Machine-learning estimates, not calculations

Crystal & Case & Theory & Remark & Result \\
\hline
rutile GeO2 & single H interstitial and C occupying one O site side by side & ML-estimated HSE06 & shallow levels aren't counted & +3/+1 level below the conduction band minimum 2.33 eV \\
A-La2O3 & complex formed by an interstitial fluorine atom and an interstitial vanadium atom & ML-predicted hybrid DFT (HSE06) & shallow levels aren't counted & trap depth Ec − Et (+/0) 1.85 eV \\